ML-r2SCAN+rVV10 predicts that SrY2S4 [No. 36] has a B0 of 64 GPa.

ML-r2SCAN+U predicts that Sr2CuFeSn2O6 [Pnc2] has a B0 of 79 GPa.

ML-r2SCAN+rVV10 gives La4CTe2S [No. 10] a B0 of 72 GPa.

ML-r2SCAN gives ordered Sc2BiAs0.5P0.5 [No. 164] a B0 of 78 GPa.

ML-r2SCAN+rVV10 predicts that Zn12P5N2 [No. 12] has a B0 of 89 GPa.

ML-r2SCAN predicts that La6PdZn2 [No. 189] has a B0 of 39.1 GPa.

ML-r2SCAN gives Hf3Zr2Mn17Ru [P-3m1] a B0 of 84 GPa.

ML-PBEsol predicts that Hf3Cu [No. 86] has a B0 of 123 GPa.

ML-r2SCAN gives Y2USe5 [No. 62] a B0 of 70 GPa.

ML-r2SCAN gives Ba4Sc2Se2S5 [No. 43] a B0 of 42.9 GPa.

ML-r2SCAN predicts that TiIn7GeRhAu5 [No. 2] has a B0 of 89 GPa.

ML-r2SCAN+rVV10 predicts that SrPdIn6 [No. 123] has a B0 of 57 GPa.

ML-r2SCAN predicts that TiMn2B4 [No. 19] has a B0 of 237 GPa.

ML-r2SCAN predicts that Mg2PtGeN4 [I-4] has a B0 of 160 GPa.

ML-r2SCAN gives NaCuS2 [No. 66] a B0 of 35.0 GPa.

ML-r2SCAN predicts that TiZr7Si10Se2 [Amm2] has a B0 of 127 GPa.

ML-r2SCAN+U predicts that barium tellurite (BaTeO3) [No. 39] has a B0 of 38.8 GPa.

ML-r2SCAN+rVV10 predicts that MgBeCdHgSe4 [No. 121] has a B0 of 59 GPa.

ML-r2SCAN+U gives Li2CoPb3O8 [No. 212] a B0 of 93 GPa.

ML-r2SCAN+rVV10 predicts that NiRuTaS2 [No. 62] has a B0 of 118 GPa.

ML-r2SCAN predicts that Ta6Sn3As8Ir9 [No. 191] has a B0 of 176 GPa.

ML-r2SCAN gives Fe2ZnMg3 [Pmmm] a B0 of 69 GPa.

ML-r2SCAN gives Ga2CuReIr10 [No. 123] a B0 of 312 GPa.

ML-r2SCAN gives Zr6WZn5 [No. 65] a B0 of 120 GPa.